# Predictions of a model fitted to DFT for materials that may not exist (not first-principles results)

1. PuTcIr2 [Pnma]: ML-DFT (r2SCAN) elastic stiffness C66 66.1 GPa
2. RhFe8 [I4/mmm]: ML-DFT (r2SCAN) elastic stiffness C66 53.3 GPa
3. CaPdCu [Imma]: ML-DFT (r2SCAN) elastic stiffness C66 28.1 GPa
4. Mg3Y5 [P4/mmm, tetragonal]: ML-DFT (r2SCAN) elastic stiffness C66 31.8 GPa
5. CrZnZr2O6 [C222_1, orthorhombic]: ML-r2SCAN+U elastic stiffness C66 71.8 GPa
6. Ba2Sr6Ge5Te5Pb4 [Pmm2, orthorhombic]: ML-DFT (r2SCAN) elastic stiffness C66 22.1 GPa
7. Co3GdSr4Br2O8 [I4/mmm, tetragonal]: ML-r2SCAN+U elastic stiffness C66 90.7 GPa
8. MnTiB4 [Pbam, orthorhombic]: ML-DFT (r2SCAN) elastic stiffness C66 246.4 GPa
9. Ga3Co2Sr [I4_1/amd, tetragonal]: ML-DFT (r2SCAN) elastic stiffness C66 42.8 GPa
10. SnPdP [P2_1/c, monoclinic]: ML-DFT (r2SCAN) elastic stiffness C66 59.6 GPa
11. Ga3InPt2Sc2 [Cm, monoclinic]: ML-DFT (r2SCAN) elastic stiffness C66 43.1 GPa
12. Al5AgPtIn [Imm2, orthorhombic]: ML-DFT (r2SCAN) elastic stiffness C66 49.6 GPa
13. PdAgBa6 [Amm2, orthorhombic]: ML-DFT (r2SCAN) elastic stiffness C66 5.8 GPa
14. Sr2Ni4Ge3Se [P4mm]: ML-DFT (r2SCAN) elastic stiffness C66 30.5 GPa
15. Cu6CaTe6S [P2, monoclinic]: ML-DFT (r2SCAN) elastic stiffness C66 23.2 GPa
16. Ca6Al3V3PdRu [I-4]: ML-DFT (r2SCAN) elastic stiffness C66 27.7 GPa
17. Ga2ZnSr3 [Cmmm, orthorhombic]: ML-DFT (r2SCAN) elastic stiffness C66 12.7 GPa
18. C6H13CdNS9 [P2_1, monoclinic]: ML-r2SCAN+rVV10 elastic stiffness C66 4.8 GPa
19. In4NbLa3 [P4/mmm, tetragonal]: ML-DFT (r2SCAN) elastic stiffness C66 43.0 GPa
20. Ag6PdCa5 [Immm, orthorhombic]: ML-DFT (r2SCAN) elastic stiffness C66 21.8 GPa
21. Sc2RuAu2 [I4/mmm]: ML-DFT (r2SCAN) elastic stiffness C66 69.4 GPa
22. RhNiV2B2N2 [P-4m2, tetragonal]: ML-DFT (r2SCAN) elastic stiffness C66 189.4 GPa
23. Fe29Si7Ni5Ge10W14 [C2/m, monoclinic]: ML-DFT (r2SCAN) elastic stiffness C66 103.5 GPa
24. RhCoMg4La2 [Amm2, orthorhombic]: ML-DFT (r2SCAN) elastic stiffness C66 45.5 GPa